Predictions of a model fitted to DFT.

ZnZr5 in Cm was studied in ML-DFT (r2SCAN), where its cohesive energy equals 5.1 eV atom⁻¹.
Within ML-DFT (r2SCAN), TiVAlFe in R-3m is found to have a cohesive energy of 4.6 eV atom⁻¹.
Within ML-DFT (r2SCAN), NiCaOS in P4/nmm is found to have a cohesive energy of 4.8 eV atom⁻¹.
ordered YSn1.5Si0.5 in Pmm2 was studied in ML-DFT (r2SCAN), where its cohesive energy equals 4.3 eV atom⁻¹.
C14Sb12Au4O3S in P2_1 was studied in ML-r2SCAN+rVV10, where its cohesive energy equals 5.0 eV atom⁻¹.
Within ML-DFT (r2SCAN), YbYMn4 in F-43m is found to have a cohesive energy of 3.2 eV atom⁻¹.
V4Ag2Ca3 in Pmm2 was studied in ML-DFT (r2SCAN), where its cohesive energy equals 3.3 eV atom⁻¹.
Within ML-DFT (r2SCAN), SrGe3B in I4mm is found to have a cohesive energy of 4.1 eV atom⁻¹.
RbCClF2 in P21/m was studied in ML-r2SCAN+rVV10, where its cohesive energy equals 4.0 eV atom⁻¹.
Ba3Ga2Si2Se in I4cm was studied in ML-DFT (r2SCAN), where its cohesive energy equals 3.9 eV atom⁻¹.
Rh2LaGe2 in I4/mmm was studied in ML-DFT (r2SCAN), where its cohesive energy equals 5.5 eV atom⁻¹.
Within ML-DFT (r2SCAN), Sc3MnGa2Rh3 in Cm is found to have a cohesive energy of 5.0 eV atom⁻¹.